Surrogate-model predictions

[ML-r2SCAN+rVV10] Fm-3m NiO(100) on Fd-3m ZnAl2O4(100): separation work = 1.34 J m⁻²
[ML-r2SCAN+rVV10] Mg(0001) on rutile-structured TiO2(101) (remark: this method failed a lab check: a work of adhesion's change between two substrates): ideal work of separation (W_sep) = 1.3 J m⁻²
[ML-r2SCAN+rVV10] P-31m Ta2N(0001) on Pm-3m Cu3Au(111): separation work = 4.24 J m⁻²
[ML-r2SCAN+rVV10] cubic Ca(111)/rhombohedral PdCoO2(0001) interface: separation work = 5.23 J m⁻²
[ML-r2SCAN+rVV10] cubic SrO(100)/sulvanite-type Cu3VSe4(100) interface: separation work = 0.97 J m⁻²
[ML-r2SCAN+rVV10] fcc Ag(111)/cubic ScSe(100) interface: separation work = 1.06 J m⁻²
[ML-r2SCAN+rVV10] tetragonal Pt3Ge(112)/trigonal Ta2C(01-11) interface: separation work = 4.2 J m⁻²
[ML-r2SCAN+rVV10] monoclinic Co2Al9(001)/cubic TiN(100) interface: separation work = 1.97 J m⁻²